| Compound | Space group | Method | Result |
|---|---|---|---|
| Dy2ReB6 | Pbam, orthorhombic | ML-r2SCAN | stiffness matrix element C44 202.4 GPa |
| ScCl3 | P-1, triclinic | ML-r2SCAN+U+rVV10 shifted to the HSE06 gap | ideal solar cell efficiency for a 0.5 μm thick absorber with direct absorption only 0.0 % |